Surrogate-model predictions

[ML-estimated r2SCAN+rVV10] Fm-3m PbS(100) on F-43m CdSe(100): ideal work of separation (W_sep) = 0.58 J m⁻²